Estimates for ideal, clean interfaces

{"formula": "Y(0001) on a PbWO4(101) (scheelite type) substrate", "xc": "ML-r2SCAN+rVV10", "remark": "this method failed a lab check: a work of adhesion's change between two substrates", "interfacial work of separation [J/m2]": 2.09}
{"formula": "WB(001) on a ScNi2(100) substrate", "xc": "ML-r2SCAN+rVV10", "interfacial work of separation [J/m2]": 4.48}
{"formula": "Sr2SnS4(100) on a cubic GeTe(110) substrate", "xc": "ML-r2SCAN+rVV10", "interfacial work of separation [J/m2]": 0.45}
{"formula": "LiPd(10-11) on a RuO2(110) substrate", "xc": "ML-r2SCAN+rVV10", "interfacial work of separation [J/m2]": 2.34}
{"formula": "P4/mmm TiAlN2(110) [rock salt (100)] on P4/nmm ZrSiSe(001)", "xc": "ML-r2SCAN+rVV10", "interfacial work of separation [J/m2]": 0.84}
{"formula": "NbSe2(0001) on a ZrAl3(001) substrate", "xc": "ML-r2SCAN+rVV10", "interfacial work of separation [J/m2]": 1.42}
{"formula": "P63/mmc Nb2AlC(0001) on Immm Sr2PdO3(001)", "xc": "ML-r2SCAN+rVV10", "remark": "this method failed a lab check: work of separation", "interfacial work of separation [J/m2]": 2.76}
{"formula": "Fm-3m Ag(110) on Fm-3m SrF2(111)", "xc": "ML-r2SCAN+rVV10", "remark": "this method failed a lab check: work of separation", "interfacial work of separation [J/m2]": 0.43}